# Neural-network predictions for real and hypothetical materials

Formula; Symmetry; Method; Cohesive energy [eV per atom]
TaTiC; P4/mmm, no. 123; ML-r2SCAN meta-GGA; 7.37
Eu₃PdO; Cmcm, no. 63; ML-r2SCAN meta-GGA; 4.27
Y4Cr2Sb3TeP2; R-3c; ML-r²SCAN+rVV10; 4.71
Y₁₀Hf₅Bi; P4/nbm, no. 125; ML-r2SCAN meta-GGA; 4.73
MgAgCu; Imma, no. 74; ML-r2SCAN meta-GGA; 2.90
Sc₉Zn₂CoNi₄; P4mm, no. 99; ML-r2SCAN meta-GGA; 4.25
Sc₄ZrN₂; P3m1, no. 156; ML-r2SCAN meta-GGA; 5.72
Bi₂Te₂Se; R3̄m, no. 166; ML-r²SCAN+rVV10; 2.89